Estimates, from a fitted model

For each compound: ML-estimated band gap [eV]; ML-estimated melting point [kelvin]
RbRh<sub>2</sub>Se<sub>3.9</sub>Te<sub>0.1</sub> | 0.77 1200
LiCl<sub>0.96</sub>F<sub>0.04</sub> | 9.11 860
EuSBr<sub>0.94</sub>F<sub>0.06</sub> | 1.85 1300
K<sub>2</sub>MgSn<sub>3</sub>Se<sub>8</sub> | 1.89 880
Ho1.8Er0.2HfS5 | 1.54 1900
Pb<sub>0.7</sub>Sr<sub>0.3</sub>Te (Fm-3m, #225) | 0.90 1300
LiGaB<sub>6</sub> | 2.01 1800
K<sub>0.49</sub>Ag<sub>0.51</sub>AlTe<sub>2</sub> | 1.86 1000
BaZn<sub>2</sub>N<sub>2</sub> | 1.42 1500
CdFeIn<sub>4</sub>S<sub>8</sub> | 1.54 1300
Y<sub>0.9</sub>Au<sub>0.1</sub>PS<sub>4</sub> | 2.57 1200
Ca(NSiS)<sub>2</sub> | 4.37 1600
Rb<sub>2</sub>TiCu<sub>2</sub>Se<sub>4</sub> | 1.80 1300
Ga<sub>2</sub>O<sub>12</sub>P<sub>3</sub>Yb | 4.19 1500
CsYSe<sub>2</sub> | 3.16 1700
Sr<sub>0.3</sub>Ca<sub>0.7</sub>Zn<sub>2</sub>As<sub>2</sub> | 1.08 1500
CdSiAg2Te4 | 1.43 980
Li<sub>4</sub>MgTi<sub>6</sub>N<sub>10</sub> | 1.66 1800
K<sub>2</sub>Sr<sub>5</sub>C<sub>6</sub>O<sub>18</sub> | 6.59 1300
CsAsPbO<sub>4</sub> | 3.93 1100
Eu<sub>3</sub>NbO<sub>7</sub> | 3.26 2200
Sr<sub>5</sub>Ca<sub>4</sub>Sb<sub>2</sub>Se<sub>15</sub>As<sub>2</sub> | 1.72 1200
Fe<sub>0.3</sub>Ag<sub>0.7</sub>As<sub>2</sub>S<sub>4</sub> | 1.42 710
Na<sub>2</sub>Nb<sub>4</sub>Ge<sub>4</sub>O<sub>19</sub> | 3.80 1400